The following values are all machine-learning estimates of the named functional's results, rather than calculations or measurements. Some random noise has been added.

Question: For an interstitial S atom and O at an interstitial site in adjacent positions in the litharge-type SnO lattice, what is the binding energy (energy released when two neutral defects form a neutral pair) in ML-HSE06? Answer: -0.1 eV.
For a system consisting of the B interstitial and S at an interstitial site on neighbouring sites in cuprite Cu2O, the ML-HSE06 binding energy (drop in energy from two distant neutral defects to one neutral pair) is 2.8 eV.
Using ML-HSE06, we find that the neutral binding energy (referenced to the two isolated neutral defects, positive if pairing is favoured) for Cd on the Zn sublattice in the first coordination shell of a vacancy left by a missing O atom in InGaZnO4 (P2/m) is 0.5 eV.
The predicted pair binding energy (neutral charge states, negative if unbound) for the 1NN complex of one Bi atom in place of a host O atom with an extra Co atom between lattice sites in GeO2 (P3121), using ML-HSE06, is about 2.9 eV.
System: a defect pair in SrTiO3 with one B atom in place of a host Sr atom next to a single Cd atom replacing Ti; functional: ML-HSE06; association energy (energy released on pairing, with all species neutral): about 3.3 eV.
According to ML-HSE06, the association energy (energy released on pairing, with all species neutral) for the nearest-neighbour configuration of one Pd atom in place of a host Ti atom and interstitial Zr in rutile TiO2 equals about 3.6 eV.
The ML-HSE06 data give the pairwise binding energy for the nearest-neighbour configuration of Ru at an interstitial site and C on the O sublattice in monoclinic ZrO2 (remark: all defects neutral) as 4.63 eV.
For the binding energy (neutral pair relative to its separate neutral parts, positive if bound) of one Br atom in place of a host O atom directly beside the C_i defect in SrTiO3, ML-HSE06 yields 1.8 eV.
Estimated pair binding strength (energy by which the neutral pair lies below its separate neutral constituents) for O at an interstitial site in the first coordination shell of the Sb-on-Zn substitution in ZnO (P63mc) (ML-HSE06): 3.2 eV.
The ML-HSE06 result for the pair stabilization energy (energy saved by combining two neutral defects into a neutral complex) of the Cl_O substitutional defect adjacent to a single Bi atom replacing O in ZnO (P63mc) is 0.4 eV.
In this work, the pairwise binding energy for a defect pair in ZnTe (F-43m) with the N_Te substitutional defect next to the V_Zn defect (remark: all defects neutral) at the ML-HSE06 level is -0.21 eV.
The pairwise binding energy obtained with ML-HSE06 for the nearest-neighbour pair of one O atom in place of a host Se atom and Si on the Mo sublattice in monolayer MoSe2 (remark: all defects neutral) is about 0.3 eV.
Here the defect binding energy (pair and separate parts all uncharged, positive means bound) for zinc-blende ZnS containing the As_S substitutional defect and Hf on the Zn sublattice as nearest neighbours is given by ML-HSE06 as about 3.63 eV.
For the pair binding energy (neutral charge states, negative if unbound) of the nearest-neighbour configuration of the N interstitial and one Hf atom in an interstitial position in zinc-blende CdTe, ML-HSE06 yields 4.4 eV.
In the case of a pair of adjacent defects in HfO2 (P21/c) comprising the Cu_i defect and Be substituting for Hf, the pair binding energy (energy of the isolated neutral defects minus that of the neutral pair) from ML-HSE06 is 5.4 eV.
The table lists the ML-HSE06 binding energy (drop in energy from two distant neutral defects to one neutral pair) for the nearest-neighbour pair of Mo occupying one Ga site and one S atom in an interstitial position in β-Ga2O3 as about 1.3 eV.
Using ML-HSE06, we find that the binding energy (drop in energy from two distant neutral defects to one neutral pair) for Co at an interstitial site directly beside the Y-on-Sc substitution in bixbyite Sc2O3 is 0.91 eV.
